Estimated by a model fitted to DFT

cubic MgAu(100)/cubic MgPd(111) junction | surrogate r2SCAN+rVV10 | work per unit area to separate the interface into two free surfaces: 2.5 J m-2
R-3m PtCoO2(0001) on C2/m Pt3Si(11-1) | surrogate r2SCAN+rVV10 | work per unit area to separate the interface into two free surfaces: 5 J m-2
cubic PrCd(100)/cubic Ag(100) junction | surrogate r2SCAN+rVV10 | work per unit area to separate the interface into two free surfaces: 2 J m-2
Ama2 Sr2GeSe4(100) on Fm-3m PbF2(110) | surrogate r2SCAN+rVV10 | work per unit area to separate the interface into two free surfaces: 0.6 J m-2
cubic Ti3AlN(110)/cubic Co(100) junction | surrogate r2SCAN+rVV10 | work per unit area to separate the interface into two free surfaces: 4.6 J m-2
hexagonal Mg(0001)/cubic LaZn(100) junction | surrogate r2SCAN+rVV10 | work per unit area to separate the interface into two free surfaces: 1.8 J m-2
RuAl(110)/TaN-terminated Ta2N(−12−11) stack | surrogate r2SCAN+rVV10 (remark: this method has passed no lab check, and failed one on pairs that react) | reversible work per unit area to separate the interface into two free surfaces: 4.4 J m-2
orthorhombic RuB2(001)/cubic ScAl3(100) junction | surrogate r2SCAN+rVV10 | work per unit area to separate the interface into two free surfaces: 4.1 J m-2
cubic Fe4N(111)/monoclinic CaAl4O7(100) junction | surrogate r2SCAN+rVV10 (remark: this method failed a lab check: work of separation) | work per unit area to separate the interface into two free surfaces: 1.5 J m-2
cubic TlCl(110)/monoclinic LaTaO4(001) junction | surrogate r2SCAN+rVV10 | work per unit area to separate the interface into two free surfaces: 1 J m-2
hexagonal SrPd5(10-10)/tetragonal CuAu(110) junction | surrogate r2SCAN+rVV10 | work per unit area to separate the interface into two free surfaces: 2.9 J m-2
orthorhombic PdSi(111)/cubic Nb(110) junction | surrogate r2SCAN+rVV10 | work per unit area to separate the interface into two free surfaces: 4.3 J m-2